## SrMnNb2N4 (Cmcm), neutral N vacancy, N-rich
ML-r2SCAN meta-GGA results
formation energy: 2.03 eV

## orthorhombic YC (Pccn)
ML-r2SCAN meta-GGA results
mean linear thermal expansion at 300 K: 7.3 ppm/K

## cubic Cs₂TlMgBr₆ (Fm-3m)
ML-r2SCAN+rVV10 results
predicted band gap: 0.00 eV

## monoclinic Tl₄MnI₂Br (P2/m)
ML-r2SCAN+rVV10 results
formation energy: -0.56 eV/atom

## triclinic CaSn₂Te₂O₉ (P-1)
ML-r2SCAN+U results
formation energy: -1.82 eV/atom

## triclinic CaGa₂Ge₂O₈ (120) (P-1)
ML-r2SCAN+rVV10 results
ionization energy: 7.06 eV

## triclinic Ba₂HfMnVIn₃O₁₂ (P-1)
ML-r2SCAN+U results
shear modulus: 45.2 GPa

## monoclinic VSe₂O₆ (C2)
ML-r2SCAN meta-GGA results
mean electron effective mass: 4.7 m_e

## cubic Ba₂TmReO₆ (Fm-3m)
ML-r2SCAN meta-GGA results
formation energy: -2.96 eV/atom

## orthorhombic CdInPS (Pmn2₁), neutral P vacancy, P-rich
ML-r2SCAN+rVV10 results
formation energy: 2.97 eV

## Fe2ReAsTe3 (P-1)
ML-r2SCAN meta-GGA results
predicted band gap: 0.00 eV

## tetragonal HfZrGa₂ (332) (I4₁md)
ML-r2SCAN meta-GGA results
work function: 4.21 eV

## PtSn on GaN(10-10)
ML-r2SCAN with HSE06 band edges results
remark: this method failed a lab check
electron barrier: 1.31 eV

## monoclinic Na₂MgAlSn₄ (P2₁)
ML-r2SCAN meta-GGA results
shear modulus: 20.3 GPa

## amorphous Si–Al–Sc–O–N (20.5 at.% Si, 12 at.% Al, 6.2 at.% Sc, 47.2 at.% O and 14.1 at.% N)
an ML model of a learned potential results
density: 2.82 g/cm³

## Ba4Cd8Se9 (Pnnm), (100) surface, from the bulk band edges
ML-r2SCAN+rVV10 results
ionization energy: 4.19 eV

## Pm-3m SrHg(111) on I-4 ZnGa2Se4(100)
ML-r2SCAN+rVV10 with HSE06 band edges results
remark: this method failed a lab check
electron barrier: 0.68 eV

## tetragonal Mn₃GaNiMo₃Rh₄ (P4/mmm)
ML-r2SCAN meta-GGA results
phonon-limited resistivity at 300 K: 29.5 μΩ cm

## CuGaS₂(101) covered by VRh₃(110)
ML-r2SCAN+rVV10 results
remark: this method failed a lab check
work of separation: 2.51 J/m²

## tetragonal Er₂CuMg (P4/mmm)
ML-r2SCAN meta-GGA results
phonon-limited resistivity at 300 K: 32.3 μΩ cm

## Cu10Te4S13 (Cm), N on S's site
ML-HSE06 hybrid DFT results
remark: further charges may be stable
transition level above valence band (0/-1): 0.11 eV

## baddeleyite-structured ZrO₂(−111)–Al(111) interface
ML-r2SCAN+rVV10 results
remark: this method failed a lab check
work of separation: 1.10 J/m²

## cubic LaPtSb (F-43m)
ML-r2SCAN meta-GGA results
remark: without LO-TO splitting
highest zone-center phonon frequency: 149 cm-1

## monoclinic MnZrS₃ (P2₁/m), Li interstitial
ML-HSE06 hybrid DFT results
remark: further charges may be stable
transition level above valence band (+1/0): 1.40 eV